For LaO [Fm-3m], the room-temperature ML-estimated in-plane lattice constant is 4.685 Å.
Slide 4: Li2SiTeO6 (I41/acd) at a glance
ML-estimated in-plane lattice constant: 7.70 Å